Estimates for ideal, clean interfaces

Q: What does ML-r2SCAN+rVV10 give for AlAs(110) covered by tetragonal PbTiO3(210)?
A: The work of separation is 1.23 J/m².